# Learned estimates of DFT results for materials that may not exist

## tantalum trialuminide/O-terminated diamond(110) interface
ML-r2SCAN results
interface energy: -3.37 J/m²

## tantalum trialuminide/AlGaSb$_{2}$(110) interface
ML-r2SCAN results
interface energy: 1.33 J/m²

## Hf$_{5}$Sn$_{3}$/β-Ga$_{2}$O$_{3}$(001) interface
ML-r2SCAN results
interface energy: -2.68 J/m²

## ZrW$_{2}$/boron arsenide (001) interface
ML-r2SCAN results
interface energy: 0.67 J/m²

## tungsten disilicide/zinc oxide (0001) interface
ML-r2SCAN results
interface energy: -0.26 J/m²

## ScGa$_{2}$/6H-SiC(0001) interface
ML-r2SCAN results
interface energy: 1.54 J/m²

## dinickel germanide/Cd$_{2}$SeTe(110) interface
ML-r2SCAN results
interface energy: 1.10 J/m²

## HfNi$_{2}$Ga/gallium nitride (0001) interface
ML-r2SCAN results
interface energy: 1.00 J/m²

## rhenium diboride/SiGe(100) interface
ML-r2SCAN results
interface energy: 2.59 J/m²

## TaV$_{2}$/SiGe(100) interface
ML-r2SCAN results
interface energy: 0.25 J/m²

## RhSn/silicon(111) interface
ML-r2SCAN results
interface energy: 0.02 J/m²

## La$_{5}$Si$_{3}$/AlGaN$_{2}$(000-1) interface
ML-r2SCAN results
interface energy: 0.39 J/m²